Machine-learning estimates, not calculations

Q: What does ML-r2SCAN+rVV10 give for cubic YNi₂(100) on top of hexagonal TiSe(101̄0)?
A: The separation work is 2.1 J m⁻².

Q: What does ML-r2SCAN+rVV10 give for Fd-3m C(110) on C2/c GdNbO4(010)?
A: The separation work is 1.2 J m⁻².

Task: estimate the ML-r2SCAN+rVV10 result for cubic HfN(100) on top of cubic LaN(100) (remark: this method failed a lab check: work of separation).
Answer: separation work 2 J m⁻²

Task: estimate the ML-r2SCAN+rVV10 result for orthorhombic BaCu₂S₂(001) on top of rhombohedral TlBiS₂(101̄4).
Answer: separation work 1.2 J m⁻²

Task: estimate the ML-r2SCAN+rVV10 result for Im-3m V(100) on P4/mbm Mo3B2(201).
Answer: separation work 4.7 J m⁻²

Q: What does ML-r2SCAN+rVV10 give for hexagonal WC(112̄0) on top of cubic MgPd(111)?
A: The separation work is 3.2 J m⁻².

Task: estimate the ML-r2SCAN+rVV10 result for cubic Pd(110) on top of orthorhombic Ag₅SbS₄(010) (remark: this method failed a lab check: work of separation).
Answer: separation work 2.8 J m⁻²

Task: estimate the ML-r2SCAN+rVV10 result for tetragonal NbGa₃(112) on top of cubic YbIn(110).
Answer: separation work 2.2 J m⁻²

Q: What does ML-r2SCAN+rVV10 give for Fm-3m Cu(100) on Pa-3 MgSe2(100) (remark: this method failed a lab check: work of separation)?
A: The separation work is 1.3 J m⁻².

Q: What does ML-r2SCAN+rVV10 give for Os(0001) on Ta2C(0001) (anti-CdI2 structure) (remark: this method has passed no lab check, and failed one on pairs that react)?
A: The ideal work of separation (W_sep) is 6.3 J m⁻².

Q: What does ML-r2SCAN+rVV10 give for orthorhombic PtGe₂(010) on top of cubic Cr₃Si(110)?
A: The separation work is 4.1 J m⁻².

Task: estimate the ML-r2SCAN+rVV10 result for cubic SrMg(110) on top of monoclinic SrBiO₃(011) (remark: this method failed a lab check: work of separation).
Answer: separation work 3.6 J m⁻²

Q: What does ML-r2SCAN+rVV10 give for cubic BAs(100) on top of rhombohedral AlF₃(011̄2)?
A: The separation work is 0.5 J m⁻².

Task: estimate the ML-r2SCAN+rVV10 result for Fm-3m HoS(100) on Pmmn CuTe(001).
Answer: separation work 0.9 J m⁻²

Task: estimate the ML-r2SCAN+rVV10 result for tetragonal Pr₂O₂Te(103) on top of rhombohedral KYS₂(101̄4).
Answer: separation work 1 J m⁻²

Task: estimate the ML-r2SCAN+rVV10 result for hexagonal CdBr₂(0001) [4H polytype] on top of hexagonal Zr₂N₂S(0001).
Answer: separation work 0.2 J m⁻²

Task: estimate the ML-r2SCAN+rVV10 result for orthorhombic FeAl₆(100) on top of orthorhombic BaAu₂P₄(001) (remark: this method failed a lab check: work of separation).
Answer: separation work 2 J m⁻²

Task: estimate the ML-r2SCAN+rVV10 result for hexagonal Nb₅N₆(0001) on top of tetragonal TiAl(001).
Answer: separation work 2.1 J m⁻²

Task: estimate the ML-r2SCAN+rVV10 result for P63mc InN(10-10) on F-43m BeTe(100).
Answer: separation work 2.1 J m⁻²

Q: What does ML-r2SCAN+rVV10 give for P-6m2 WC(11-20) on Pm-3m YB6(111)?
A: The separation work is 3.5 J m⁻².

Task: estimate the ML-r2SCAN+rVV10 result for Fd-3m HfW2(111) on Fm-3m Pd(100).
Answer: separation work 5.8 J m⁻²

Q: What does ML-r2SCAN+rVV10 give for P-62m Pt2Ge(10-10) on I-43d Cu15Si4(100)?
A: The separation work is 3.2 J m⁻².

Q: What does ML-r2SCAN+rVV10 give for cubic LaMg₂(100) on top of orthorhombic SrSn(001)?
A: The separation work is 1.3 J m⁻².

Task: estimate the ML-r2SCAN+rVV10 result for tetragonal CoPt(101) on top of cubic ZrW₂(111).
Answer: separation work 5.3 J m⁻²

Q: What does ML-r2SCAN+rVV10 give for a V(110) coating on KBr(110) (remark: this method failed a lab check: a work of adhesion's change between two substrates)?
A: The ideal work of separation (W_sep) is 0.6 J m⁻².

Task: estimate the ML-r2SCAN+rVV10 result for Cmcm ScGe(001) on R-3c GaF3(01-12) (remark: this method failed a lab check: work of separation).
Answer: separation work 1.5 J m⁻²

Q: What does ML-r2SCAN+rVV10 give for hexagonal MgB₂(101̄0) on top of orthorhombic InPO₄(001) (remark: this method failed a lab check: work of separation)?
A: The separation work is 2.1 J m⁻².

Q: What does ML-r2SCAN+rVV10 give for a TiAl(101) coating on Zr-ended ZrB₂(0001) (remark: this method has passed no lab check, and failed one on pairs that react)?
A: The ideal work of separation (W_sep) is 3.8 J m⁻².

Task: estimate the ML-r2SCAN+rVV10 result for cubic YSb(100) on top of orthorhombic P(010) (remark: this method failed a lab check: work of separation).
Answer: separation work 0.5 J m⁻²

Task: estimate the ML-r2SCAN+rVV10 result for a CuZn(110) coating on ThO₂(111) (remark: this method failed a lab check: a work of adhesion's change between two substrates).
Answer: ideal work of separation (W_sep) 0.8 J m⁻²

Q: What does ML-r2SCAN+rVV10 give for cubic Co₂FeAl(111) on top of cubic Co₂MnSi(111)?
A: The separation work is 6.4 J m⁻².

Task: estimate the ML-r2SCAN+rVV10 result for a Pb(111) coating on KBr(110) (remark: this method failed a lab check: a work of adhesion's change between two substrates).
Answer: ideal work of separation (W_sep) 0.3 J m⁻²